Estimated by a model fitted to DFT

Formula & Method & Remark & W$_{sep}$ [J/m²] \\
\hline
SrHBr(001) deposited on cubic ZnS(100) & ML-predicted r2SCAN+rVV10 & - & 0.22 \\
ScAs(100) deposited on Nb(110) & ML-predicted r2SCAN+rVV10 & - & 2.96 \\
YB$_6$(111) deposited on NiSb(10$\bar{1}$0) & ML-predicted r2SCAN+rVV10 & - & 0.85 \\
P63mc CdBr2(0001) on I4/mmm SnF4(001) & ML-predicted r2SCAN+rVV10 & - & 0.13 \\
Co$_2$MnSi(111) deposited on La$_3$TaO$_7$(110) & ML-predicted r2SCAN+rVV10 & this method failed a lab check: work of separation & 1.89 \\
Pnma Ni2Si(001) on Fm-3m ScSe(100) & ML-predicted r2SCAN+rVV10 & - & 2.26 \\
Sn(101) deposited on SrCaSi(101) & ML-predicted r2SCAN+rVV10 & this method failed a lab check: work of separation & 1.55 \\
TbAs(100) deposited on ScRh$_3$(100) & ML-predicted r2SCAN+rVV10 & - & 3.04 \\
Pmmn Cu3Al(001) on Fm-3m ZrN(100) & ML-predicted r2SCAN+rVV10 & - & 2.11 \\
Fe(100) deposited on TmNiSb(110) & ML-predicted r2SCAN+rVV10 & this method failed a lab check: work of separation & 2.87 \\
RbSmS$_2$(0001) deposited on SrGa$_4$O$_7$(110) & ML-predicted r2SCAN+rVV10 & - & 0.41 \\
CaMg$_2$N$_2$(0001) deposited on BaZnOS(110) & ML-predicted r2SCAN+rVV10 & - & 1.5 \\
Mo(110) deposited on ZnGa$_2$S$_4$(100) & ML-predicted r2SCAN+rVV10 & this method failed a lab check: work of separation & 2.06 \\
PrH$_2$(110) deposited on NdAlO$_3$(01$\bar{1}$2) & ML-predicted r2SCAN+rVV10 & this method failed a lab check: work of separation & 1.51 \\
B-terminated TaB$_2$(0001) covered by Zr(0001) & ML-predicted r2SCAN+rVV10 & this method has passed no lab check, and failed one on pairs that react & 6.55 \\
TaTe$_4$(110) deposited on Ba$_3$SnO(110) & ML-predicted r2SCAN+rVV10 & - & 1.23 \\
LuPd(111) deposited on Sr$_4$P$_2$O(101) & ML-predicted r2SCAN+rVV10 & this method failed a lab check: work of separation & 1.58 \\
I-42m V3S(110) on Fm-3m TaC(100) & ML-predicted r2SCAN+rVV10 & - & 3.79 \\
NiS(02$\bar{2}$1) deposited on Ge$_3$N$_4$(10$\bar{1}$0) & ML-predicted r2SCAN+rVV10 & this method failed a lab check: work of separation & 1.37 \\
Ta-terminated Ta$_2$AlC(0001) covered by Ni(111) & ML-predicted r2SCAN+rVV10 & this method has passed no lab check, and failed one on pairs that react & 5.36 \\
I41/amd TiO2(101) on Cmcm DyCl3(001) & ML-predicted r2SCAN+rVV10 & - & 0.28 \\
Nb$_3$S$_4$(10$\bar{1}$0) deposited on TlCl(110) & ML-predicted r2SCAN+rVV10 & this method failed a lab check: work of separation & 1.14 \\
YbHg(110) deposited on Ca$_4$Bi$_2$O(001) & ML-predicted r2SCAN+rVV10 & this method failed a lab check: work of separation & 0.94 \\
Al-terminated Ti$_2$AlN(0001) covered by Bi(0001) & ML-predicted r2SCAN+rVV10 & this method has passed no lab check, and failed one on pairs that react & 0.73 \\